| Compound | Space group | Method | Result |
|---|---|---|---|
| Fr₂NaFeH₆ | Fm3̄m, No. 225 | ML-r²SCAN+U | hole mass 26.9 m_e |
| KLiAlBS₄ | P1̄, No. 2 | ML-r²SCAN+rVV10, without spin-orbit coupling, averaged at 300 K, over all directions | mean hole mass 1.95 mₑ |
| Ta₂OsIO₂F₂ | P2₁/c, No. 14 | ML-r²SCAN+rVV10 | hole mass 1.46 m_e |
| Rb₆CaTl₂SnS₁₀ | P1̄, No. 2 | ML-r²SCAN+rVV10 | hole mass 6.5 m_e |
| Mn₅Be₄Te₆H₆S₆ | R3m, No. 160 | ML-r2SCAN | hole mass 1.09 m_e |
| Si₃PuO₄(OH)₂ | Fdd2, No. 43 | ML-r2SCAN | hole mass 32.1 m_e |
| BaVIrO₆ | P3̄1c, No. 163 | ML-r2SCAN | hole mass 3.8 m_e |
| GeH₂F₂ | P2₁/m, No. 11 | ML-r²SCAN+rVV10 | hole mass 1.94 m_e |